Estimates, from a fitted model

# ML-estimated Young's modulus [GPa]; ML-estimated formation enthalpy [eV/atom]; ML-estimated Debye temperature [K]; ML-estimated bulk modulus [GPa]
BrF$_{6}$Na = 24 -1.4 234 15.7
Ga$_{0.8}$Fe$_{1.2}$O$_{3}$ = 210 -1.9 584 191
Y$_{2}$CuTe$_{2}$Mo$_{0.08}$S$_{1.92}$O$_{14}$ (P$\bar{1}$) = 80 -2.1 363 54
Al$_{0.2}$Pt$_{0.6}$Co$_{6.32}$W$_{0.88}$ (Pm$\bar{3}$m) = 270 -0.07 419 230
Ta$_{0.03}$Nb$_{0.97}$N$_{0.98}$ (Fm$\bar{3}$m) = 390 -1.1 416 297
Ni$_{0.28}$Cu$_{0.72}$ (Fm$\bar{3}$m) = 160 0.00 376 154
CaLi$_{2}$SiTe$_{4}$ = 30 -0.9 183 28.3
Bi3Se2Te2 = 49 -0.23 162 42.0
N$_{3}$Nb$_{3}$Sr$_{7}$V$_{7}$ = 77 -0.36 253 66
Ta0.2Fe0.8 = 250 -0.10 377 185
Ce$_{0.98}$Bi$_{0.02}$Co$_{1.83}$As$_{2}$ = 150 -0.79 310 91
Bi$_{2}$O$_{11}$Se$_{4}$ = 50 -1.0 235 32.5
ORh$_{4}$ = 220 -0.18 353 242
GaNNbTi = 280 -1.1 514 195
Cu$_{5}$Ta = 180 0.02 330 164
GaSn$_{3}$ = 50 -0.06 190 51
Fe$_{6}$La (Pm$\bar{3}$m) = 130 0.00 321 99
Ti$_{0.54}$Ta$_{0.2068}$Nb$_{0.0132}$Cr$_{0.24}$C = 460 -0.72 774 270
GaMn$_{2}$N = 180 -0.42 428 129
Sn6NiSiN4 = 110 -0.15 297 91
CoTaTi = 190 -0.27 319 185
Be$_{2}$Hf (P6$_{3}$/mmc) = 230 -0.27 431 132
Ti0.39Ta0.58Mn0.0018Cr0.0282C = 514 -0.8 660 304
In$_{4}$Nd$_{3}$Pt$_{10}$Tm = 130 -0.9 226 138
Cr2Se = 90 -0.36 290 91
Cu$_{3}$In$_{0.02}$Sn$_{0.98}$ = 120 -0.05 297 114
Ti$_{0.144}$W$_{0.216}$Ta$_{0.43}$V$_{0.21}$C = 490 -0.58 607 322
VCoP = 310 -0.79 596 205
Bi$_{5}$MnTb$_{3}$ = 54 -0.72 147 62
Nb$_{3.53}$Ge$_{0.47}$ = 190 -0.17 312 180
Co$_{2}$P$_{2}$Rb = 100 -0.61 316 59
C$_{3}$CsTi$_{2}$V$_{2}$ = 180 -0.56 463 118